Approximate values from a learned model for real and hypothetical materials (not first-principles results):

monoclinic B$_2$MgGa (P2$_1$) / ML-DFT (r2SCAN) / bulk modulus: 117 GPa
orthorhombic intermetallic TiNbVIn (Fmm2) / ML-DFT (r2SCAN) / shear modulus: 56 GPa
YCuSe2 (P21/c) / ML-r²SCAN+rVV10 / hole mass: 0.59 m_e
BaSnO$_3$(100) contacted by TbTe(100) / ML-r²SCAN+rVV10 with HSE06 band edges (remark: this method failed a lab check; 4f levels left out) / electron barrier: -0.80 eV
rhombohedral TiIn$_7$Ge$_3$C (R3) / ML-DFT (r2SCAN) / resistivity at 300 K: 71 μΩ cm
rhombohedral sodium potassium manganese bromide (Na$_3$K$_3$MnBr$_8$) (R$\bar{3}$m) / ML-r²SCAN+U+rVV10 / hole mass: 5.1 m_e
tetragonal barium manganese nitride (BaMn$_4$N$_3$) (P4/mmm) / ML-hybrid DFT (HSE06) / predicted band gap: 0.00 eV
Sc$_2$O$_3$-HfO$_2$-TiO$_2$ glass (molar ratio 28.2:35.9:35.9) / ML-r²SCAN+rVV10 (remark: a learned potential made the glass) / density: 5.63 g/cm³